ML-DFT (r2SCAN) gives an isolated Ge impurity in Zr (space group #194) a heat of solution ΔH_sol from the pure element of -1.1 eV. ML-DFT (r2SCAN) predicts that Al3Mn(BrO3)6 (space group P-1) has a rigidity modulus of 26 GPa. ML-r²SCAN with HSE06 band edges predicts that In_Sr in Sr2In2O5 (space group #12) (Δμ at the growth limit of lowest defect ΔHf) (remark: further charges may be stable) has an E_form (EF at midgap) of -0.3 eV. ML-DFT (r2SCAN) predicts that the a-SiO2/a-HfO2 interface with Lu–Ce oxide interlayer (cation ratio 75:25) (remark: a learned potential made the glass; this method failed a lab check; the HfO2 is largely crystalline) has a threshold-voltage change (ΔVTH) of -0.32 V. ML-r²SCAN with HSE06's shift predicts that a-Zr0.69La0.31O1.845 (remark: a learned potential made the glass; this method failed a lab check) has a predicted Tauc bandgap Eg of 5.2 eV. ML-r²SCAN+rVV10 with HSE06 band edges gives silicon disulfide (100) on a barium hydride bromide (001) substrate a ΔEv (SiS2 relative to BaHBr) of -0.8 eV. ML-DFT (r2SCAN) predicts that C8H18N3OP (space group #2) has an ε∞ of 2.5. ML-DFT (r2SCAN) gives the (112) face of Ag3BeZn2P3 (space group #63) a surface formation energy of 0.5 J/m^2.